Surrogate-model predictions

A complex of an In-for-Si substitution and a S-for-O substitution (In_Si–S_O) in zircon-type O4SiZr was studied in estimated DFT-HSE06, where its binding energy (positive if they attract) (In_Si(-1) + S_O(+4) → In_Si–S_O(+3)) equals 2.81 eV.